About these data: all values are estimated by a machine-learned model of the named method and are neither calculated nor measured. Some random noise has been added.

For the Mg-on-Mo substitution immediately neighbouring the Fe-on-Mo substitution in 1L MoS₂, the pair binding strength (energy by which the neutral pair lies below its separate neutral constituents) at the estimated HSE06 level of theory is about 1.34 eV.
For the binding energy (positive if bound) for neutral defects for Cu on La's site next to interstitial Cr in rhombohedral LaAlO3 (R-3c), the estimated HSE06 value is 6.6 eV.
For the association energy for neutral pair from neutral constituents (positive means attraction) of the $\mathrm{Au_{i}}$-$\mathrm{Sc_{i}}$ complex in zircon (ZrSiO$_4$), estimated HSE06 yields 2.9 eV.
As for a B_{Ga}-Pt_{Ga} pair in zinc-blende GaSb (F-43m), the pairing energy for neutral defects (isolated defects minus complex) with estimated HSE06 comes out at about -0.1 eV.
For 1L WS₂ with substitutional Sn on the W site sitting right next to the F adatom, estimated HSE06 gives the pair binding strength (energy by which the neutral pair lies below its separate neutral constituents) as 1.3 eV.
